Formula  Space group  Case  Method  Remark  Result
Hf5V5B4  P-43n  (211) surface  an ML model of the study of adsorption in HSE06 (starting from r²SCAN's structures)  -  HSE06 adsorption energy of S -3.88 eV
Cu2BeSiS4  No. 121  N_S center  ML-HSE06  further charges may be stable  trap level Et − Ev (-1/0) 0.55 eV
Sc2Te2S  No. 36  -  ML-r²SCAN and r²SCAN+rVV10  -  electronic dielectric constant 9.9
yttrium oxide  No. 206  Cl_O center  ML-HSE06  further charges may be stable  trap level Et − Ev (0/+1) 4.94 eV
chalcopyrite AuInS2  -  -  ML-r²SCAN  -  formation energy -0.38 eV/atom
magnesium molybdate  No. 13  pair of Mo_Mg and Mg_Mo antisite defects, charge: 0  ML-r²SCAN  -  E_f (close antisite pair) 3.50 eV
SrYRh2  No. 59  (1 0 1) face  an ML model of the study of adsorption in HSE06 (starting from r²SCAN's structures)  -  E_ads of H2O (HSE06) -0.80 eV
Mn4Pd9In3  I4/mmm  -  ML-HSE06  -  estimated electronic band gap 0.00 eV
lutetium titanate  No. 4  -  ML-r²SCAN  without LO-TO splitting  highest-frequency Γ mode without LO–TO splitting 813 1/cm
amorphous Se0.4Te0.38Ge0.22  -  -  ML-r²SCAN+rVV10  a learned potential made the glass  mass per unit volume 4.80 g/cm³
single-layer Bi2Te3 in contact with Pd (111)  -  -  ML-r²SCAN+rVV10 with HSE06 band edges  this method failed a lab check  n-type Schottky barrier height -0.41 eV
amorphous aluminum zirconium oxynitride (Zr/(Al+Zr) = 0.42, N/(N+O) = 0.24)  -  -  ML-r²SCAN+rVV10  a learned potential made the glass  mass per unit volume 4.31 g/cm³
SrRh2Ga2B  No. 123  -  ML-r²SCAN  -  rigidity modulus 74 GPa
K3CeNp2S6  No. 12  (1 1 0) face, from the bulk band edges  ML-r²SCAN+rVV10  -  ionization energy 2.78 eV
Ni2Cr2Te2O9  No. 2  (0 1 0) face  ML-r²SCAN+U  -  ionization energy 5.29 eV
ZnF2 (100)–Pd (001) interface  -  -  ML-r²SCAN+rVV10 with HSE06 band edges  -  n-type Schottky barrier height 1.88 eV
Ag2SrCl4  No. 12  -  ML-r²SCAN+rVV10  -  formation energy -1.55 eV/atom
La6PtAs2Se3  C2/m  -  ML-r²SCAN+rVV10  -  Drude plasma energy ħΩ_p 2.16 eV
Ru2Fe4O9  P-3c1  -  ML-r²SCAN  -  formation energy -1.42 eV/atom
BaCaFeSe3  No. 63  Ba vacancy (V_Ba) diffusion, ion charge: 2, path: the easiest  ML-r²SCAN+rVV10 on a learned potential's paths  -  migration barrier Em 1.37 eV
K2W3O9(TeO3)  No. 159  neutral V_O center, O-rich conditions  ML-r²SCAN  -  defect formation enthalpy ΔHf 3.07 eV
amorphous silicon aluminum boron tungsten oxynitride (Al/(Si+Al+B+W) = 0.2, B/(Si+Al+B+W) = 0.2, W/(Si+Al+B+W) = 0.06, N/(N+O) = 0.29)  -  -  ML-r²SCAN with HSE06's shift  a learned potential made the glass; this method failed a lab check  estimated optical gap E_opt from Tauc extrapolation 4.76 eV
MgScHfN3  Amm2  -  ML-r²SCAN  -  bulk modulus K 201 GPa
amorphous Hf0.47Al0.3La0.23O1.73  -  -  ML-r²SCAN+rVV10  a learned potential made the glass  mass per unit volume 7.08 g/cm³
Mg4NiBi  Immm  -  ML-r²SCAN  -  formation energy -0.12 eV/atom
yttrium disilicate  No. 14  N_O center  ML-r²SCAN with HSE06 band edges  further charges may be stable  trap level Et − Ev (-1/0) 2.77 eV
YBi2ScO6  No. 146  -  ML-HSE06  -  estimated electronic band gap 4.23 eV
ThIrIn  No. 189  (11-21) face  ML-r²SCAN  -  work function Φ 3.70 eV
In0.1875Ga0.8125As0.6875P0.3125/Al0.5625Ga0.4375As on GaAs(001)  -  -  ML-HSE06 + SOC  this method failed a lab check  VBM of the first layer relative to the second layer 0.23 eV
CsRbGa2TaO5(AsO4)  No. 6  (1 0 1) face, from the bulk band edges  ML-r²SCAN+U  -  ionization energy 6.46 eV
MgB2 (10-10) contact on K3Sb (10-10), fit 2  -  -  ML-r²SCAN+rVV10 with HSE06 band edges  this method failed a lab check  n-type Schottky barrier height 0.27 eV
body-centered cubic tantalum  -  Si as a dilute alloying solute  ML-r²SCAN  -  enthalpy of solution from the pure element -0.68 eV